Learned estimates of DFT results for possibly hypothetical materials (not first-principles results)

We ran ML-r2SCAN+U on CuCoAs2O7 in P1 and found that its mean electron mass is 8.8 m_e.
When Na2HgSiTe4 in I-4 is calculated with ML-hybrid DFT (HSE06), the predicted band gap is 2.06 eV.
We ran ML-hybrid DFT (HSE06) on substitutional F on the Se site in ordered GeSe0.5S0.5 in Pmc21 (remark: further charges may be stable) and found that its transition level above valence band (+1/0) is 1.13 eV.
When the junction between Hg0.6875Zn0.3125Se0.0625Te0.9375 and Cd0.625Zn0.375Te, strained to CdTe (110) is calculated with ML-HSE06 with spin–orbit coupling (remark: this method failed a lab check), the electron barrier from the first layer into the second is 0.89 eV.